Estimated by a model fitted to DFT

- tetragonal CrO₂(100) covered by hexagonal Pt₂B(0001): ML-predicted r2SCAN+rVV10 work of separation 1.5 J/m²
- Fm-3m Co(111) on P213 CoSi(100): ML-predicted r2SCAN+rVV10 work of separation 4.1 J/m²
- cubic NaCl(110) covered by cubic V₃Sn(110): ML-predicted r2SCAN+rVV10 (remark: this method failed a lab check: work of separation) work of separation 0.9 J/m²
- CsCl-type LiTl(110) covered by tetragonal V₃B₂(110): ML-predicted r2SCAN+rVV10 work of separation 2.6 J/m²
- monoclinic TiO(201̄) covered by β-Mo₂N(001): ML-predicted r2SCAN+rVV10 work of separation 3.7 J/m²
- Pnma PtSi(011) on P63/mmc La(0001): ML-predicted r2SCAN+rVV10 work of separation 3.1 J/m²
- fcc Pb(110) covered by cubic VN(100): ML-predicted r2SCAN+rVV10 work of separation 0.8 J/m²
- orthorhombic Cr₃C₂(001) covered by tetragonal V₃B₂(201): ML-predicted r2SCAN+rVV10 work of separation 5.5 J/m²
- rhombohedral ZnSnF₆(112̄0) covered by tetragonal Fe₂B(211): ML-predicted r2SCAN+rVV10 (remark: this method failed a lab check: work of separation) work of separation 1 J/m²
- Fm-3m NiSi2(111) on C2/m TaAs2(20-1): ML-predicted r2SCAN+rVV10 work of separation 1.8 J/m²
- rhombohedral Bi₂Te₂S(0001) covered by TiSi₂(111) (Fddd): ML-predicted r2SCAN+rVV10 (remark: this method failed a lab check: work of separation) work of separation 0.4 J/m²
- Fm-3m Cu(110) on Imm2 Cu2SnTe3(101): ML-predicted r2SCAN+rVV10 work of separation 1.9 J/m²
- cubic V₃Sb(100) covered by tetragonal CuAl₂(101): ML-predicted r2SCAN+rVV10 work of separation 3.7 J/m²
- M'-GdTaO₄(001) covered by olivine-type BeAl₂O₄(101): ML-predicted r2SCAN+rVV10 work of separation 2.4 J/m²
- interface between CuPd(110) and corundum-type Al₂O₃(0001): ML-predicted r2SCAN+rVV10 (remark: this method failed a lab check: a work of adhesion's change between two substrates) work of separation 1.4 J/m²
- rhombohedral Al₄C₃(0001) covered by rhombohedral RbErO₂(0001): ML-predicted r2SCAN+rVV10 work of separation 0.3 J/m²
- TiN(001) on LaAlO3(10−14) (rhombohedral perovskite structure): ML-predicted r2SCAN+rVV10 (remark: this method failed a lab check: a work of adhesion's change between two substrates) work of separation 1.3 J/m²
- P4/mbm Ta3B2(100) on P43212 ZnP2(001): ML-predicted r2SCAN+rVV10 (remark: this method failed a lab check: work of separation) work of separation 2.5 J/m²
- Fm-3m PtSn2(111) on Pm-3m HoRh(111): ML-predicted r2SCAN+rVV10 work of separation 2.9 J/m²
- interface between Pt(001) and Ta₂O₅(110): ML-predicted r2SCAN+rVV10 (remark: this method failed a lab check: a work of adhesion's change between two substrates) work of separation 1.2 J/m²
- hexagonal Hf₂S(0001) covered by hexagonal WN(101̄0): ML-predicted r2SCAN+rVV10 work of separation 4.3 J/m²
- cubic TiRu(110) covered by orthorhombic Ni₃B(010): ML-predicted r2SCAN+rVV10 work of separation 5 J/m²
- orthorhombic Cu₂GeTe₃(010) covered by hexagonal NbB₂(101̄1): ML-predicted r2SCAN+rVV10 work of separation 1.3 J/m²
- 6H SiC(0001)B on C2/m MnPS3(001): ML-predicted r2SCAN+rVV10 work of separation 0.8 J/m²
- tetragonal Ni₃P(110) covered by orthorhombic BaPd(010): ML-predicted r2SCAN+rVV10 work of separation 1.6 J/m²
- trigonal ZrS₂(0001) covered by cubic YZn(100): ML-predicted r2SCAN+rVV10 (remark: this method failed a lab check: work of separation) work of separation 2.4 J/m²
- P63/mmc Ru(10-11) on P6/mmm YB2(10-11): ML-predicted r2SCAN+rVV10 work of separation 4 J/m²
- tetragonal ZnF₂(100) covered by perovskite GdScO₃(001): ML-predicted r2SCAN+rVV10 work of separation 2.3 J/m²
- cubic Sc₃InN(100) covered by tetragonal Ni₃P(110): ML-predicted r2SCAN+rVV10 work of separation 3.1 J/m²
- sulvanite-type Cu₃VSe₄(110) covered by trigonal Ta₂C(0001): ML-predicted r2SCAN+rVV10 (remark: this method failed a lab check: work of separation) work of separation 2 J/m²
- interface between Ir(111) and rock salt-type TaN(110): ML-predicted r2SCAN+rVV10 (remark: this method has passed no lab check, and failed one on pairs that react) work of separation 4.5 J/m²
- orthorhombic CsS(011) covered by tetragonal CuAu(001): ML-predicted r2SCAN+rVV10 (remark: this method failed a lab check: work of separation) work of separation 1.2 J/m²